β-AlGaO3/β-Al0.75Ga1.25O3 on β-Al0.75In0.25GaO3(−201) by an ML model of a dielectric-dependent hybrid with spin–orbit coupling (remark: this method failed a lab check) => barrier height for holes going from β-AlGaO3 to β-Al0.75Ga1.25O3 -0.1 eV
β-AlGaO3–β-(InxGa1−x)2O3 (x = 0.125) heterointerface, strained to β-Al0.5Ga1.5O3 (−201) by an ML model of a dielectric-dependent hybrid with spin–orbit coupling (remark: this method failed a lab check) => barrier height for holes going from β-AlGaO3 to β-In0.25Ga1.75O3 -0.4 eV
LaInO3–AgSbO3 heterointerface, strained to KNbO3 (001) by an ML model of a dielectric-dependent hybrid with spin–orbit coupling (remark: this method failed a lab check) => barrier height for holes going from LaInO3 to AgSbO3 -0.5 eV
β-In0.5Ga1.5O3/β-In0.25Ga1.75O3 on β-Al1.25In0.25Ga0.5O3(010) by an ML model of a dielectric-dependent hybrid with spin–orbit coupling (remark: this method failed a lab check) => barrier height for holes going from β-In0.5Ga1.5O3 to β-In0.25Ga1.75O3 0.1 eV
BaxSr1−xZrO3 (x = 0.5)–CaSnO3 heterointerface, strained to GdScO3 (001) by an ML model of a dielectric-dependent hybrid with spin–orbit coupling (remark: this method failed a lab check) => barrier height for holes going from Ba0.5Sr0.5ZrO3 to CaSnO3 0.3 eV
β-Al1.25In0.25Ga0.5O3–β-AlxIn1−xGaO3 (x = 0.75) heterointerface, strained to β-Al0.75In0.25GaO3 (−201) by an ML model of a dielectric-dependent hybrid with spin–orbit coupling (remark: this method failed a lab check) => barrier height for holes going from β-Al1.25In0.25Ga0.5O3 to β-Al0.75In0.25GaO3 -0.2 eV
LaInO3/NaNbO3 on NaNbO3(001) by an ML model of a dielectric-dependent hybrid with spin–orbit coupling (remark: this method failed a lab check) => barrier height for holes going from LaInO3 to NaNbO3 0.5 eV
β-Ga2O3–β-(AlxGa1−x)2O3 (x = 0.75) heterointerface, strained to β-Ga2O3 (010) by an ML model of a dielectric-dependent hybrid with spin–orbit coupling (remark: this method failed a lab check) => barrier height for holes going from β-Ga2O3 to β-Al1.5Ga0.5O3 0.1 eV
β-Ga2O3–β-(AlxGa1−x)2O3 (x = 0.75) heterointerface, strained to β-Al0.75Ga1.25O3 (010) by an ML model of a dielectric-dependent hybrid with spin–orbit coupling (remark: this method failed a lab check) => barrier height for holes going from β-Ga2O3 to β-Al1.5Ga0.5O3 0.1 eV
β-Al0.75Ga1.25O3/β-AlGaO3 on β-Ga2O3(010) by an ML model of a dielectric-dependent hybrid with spin–orbit coupling (remark: this method failed a lab check) => barrier height for holes going from β-Al0.75Ga1.25O3 to β-AlGaO3 0.0 eV
PbZrxGe1−xO3 (x = 0.75)–SrSnO3 heterointerface, strained to SrHf0.75Sn0.25O3 (001) by an ML model of a dielectric-dependent hybrid with spin–orbit coupling (remark: this method failed a lab check) => barrier height for holes going from PbZr0.75Ge0.25O3 to SrSnO3 1.4 eV
β-(AlxGa1−x)2O3 (x = 0.625)–β-(InxGa1−x)2O3 (x = 0.125) heterointerface, strained to β-AlIn0.25Ga0.75O3 (001) by an ML model of a dielectric-dependent hybrid with spin–orbit coupling (remark: this method failed a lab check) => barrier height for holes going from β-Al1.25Ga0.75O3 to β-In0.25Ga1.75O3 -0.2 eV